Values estimated by a neural network for materials that may not exist (not calculations).

Compound, Space group, Method, Remark, Result
TiC(100)/arsenene monolayer contact, -, ML-r2SCAN+rVV10, -, unrelaxed work of adhesion 0.6 J m⁻²
(012)-oriented MnCo3B4 surface, "Pm, monoclinic", ML-r²SCAN, -, O adsorption energy (r2SCAN) -0.8 eV
La4Zn5Ga3Si3Rh5, "I4/mmm, tetragonal", ML-r²SCAN, -, bulk modulus B0 106 GPa
GaAsS3, Pnma, ML-r2SCAN+rVV10, -, electron effective mass 0.4 m₀
Sn(100)/MoSi2N4 monolayer contact, -, ML-r2SCAN+rVV10 with HSE06 band edges, this method failed a lab check, electron Schottky barrier 0.4 eV
Na2FeH6, I4/mmm, ML-r2SCAN+U, -, hole effective mass 10 m₀
PtSb2S4, Pnma, ML-r²SCAN, -, modulus of rigidity (G) 17 GPa
body-centered cubic Li(110) contact to cubic K2SnCl6(110), -, ML-r2SCAN+rVV10 with HSE06 band edges, this method failed a lab check, electron Schottky barrier -0.2 eV